crystal; symmetry; case; functional; antisite pair formation energy (nearby sites) [eV]
Cu₂Si₂O₅; C2, no. 5; oxygen–silicon anti-site defect pair, charge: 0; ML-r2SCAN meta-GGA; 8.8